Neural-network predictions for real and hypothetical materials.

monoclinic GaRbPo2 [C2/c, monoclinic], substitutional Zn on the Ga site; an ML model of the study of a defect (r2SCAN, against HSE06's band edges, with one trapped carrier's self-interaction removed) (remark: further charges may be stable); defect formation energy at mid-gap under the most favorable growth conditions: 0.17 eV
β-SnB4O7, substitutional Si on the B site, in the growth that favours it most; ML-r2SCAN with HSE06 band edges (remark: further charges may be stable); defect formation energy at mid-gap: 1.92 eV